Surrogate-model predictions for possibly hypothetical materials

## rhombohedral Sc$_2$WB$_6$ (01-12) (R-3m)
ML-r²SCAN results
workfunction: 4.05 eV

## orthorhombic Sr$_4$Pd$_3$P (100) (Pmm2)
ML-r²SCAN results
workfunction: 2.51 eV

## hexagonal K$_2$P$_6$N$_9$ (0001) (P-62m)
ML-r²SCAN results
workfunction: 2.88 eV

## orthorhombic CaHf$_3$V$_2$O$_2$ (023) (Cmcm)
ML-r²SCAN results
workfunction: 3.37 eV

## trigonal Y$_3$Sb$_2$Te (0001) (P-3m1)
ML-r2SCAN+rVV10 results
workfunction: 4.21 eV

## hexagonal Yb$_5$Si$_3$O$_{12}$S (21-30) (P6$_3$/m)
ML-r²SCAN results
workfunction: 4.83 eV

## orthorhombic FeCoGaAl (011) (Pmmm)
ML-r²SCAN results
workfunction: 4.33 eV

## orthorhombic Zr$_9$Sc$_6$Mo$_3$N$_{16}$ (101) (Pnma)
ML-r²SCAN results
workfunction: 2.94 eV

## cubic La$_3$CCa (111) (Pm-3m)
ML-r2SCAN+rVV10 results
workfunction: 2.98 eV

## BiMo4Ir2Os (Pm-3n), (110) surface
ML-PBEsol results
workfunction: 4.38 eV

## Y8Ta3Ga4O3 (P4mm), (001) surface
ML-r²SCAN results
workfunction: 2.65 eV

## orthorhombic FeAlB (041) (Cmcm)
ML-r²SCAN results
workfunction: 4.66 eV

## Cr3Si (Pm-3n), (111) surface
ML-PBEsol results
workfunction: 4.31 eV

## Ti6Pu2O (I4/mmm), (111) surface
ML-r²SCAN results
workfunction: 3.42 eV

## rhombohedral Sc$_2$AsS$_6$ (10-11) (R-3)
ML-vdW-DF-cx results
workfunction: 6.02 eV

## cubic LaP (111) (Fm-3m)
ML-r²SCAN results
workfunction: 1.91 eV